{"compound": "GaN (0001) with a CuGa2 overlayer", "method": "ML-r²SCAN", "interfacial energy [J/m^2]": 0.97}